ScNiIr (space group Imma) by ML-r2SCAN meta-GGA → plasma frequency ωp 3.95 eV
PuPt5 (space group P6/mmm) by ML-r2SCAN meta-GGA → plasma frequency ωp 4.49 eV
Ti₈CoSb₂ (space group No. 12) by an ML model of the bands' velocities (r2SCAN, with PBEsol's spin-orbit correction) → unscreened plasma frequency ωp from the r²SCAN functional 1.51 eV
Ni2RhSi4 (space group R-3m) by ML-r2SCAN meta-GGA → plasma frequency ωp 6.14 eV